Estimated by a model fitted to DFT

| crystal | system | functional | remark | transition level above valence band (+3/+2) [eV] |
|---|---|---|---|---|
| wurtzite GaN | complex formed by C on the Ga site and a C interstitial defect (C_Ga–C_i) | estimated HSE06 hybrid DFT | shallow levels aren't counted | 1.04 |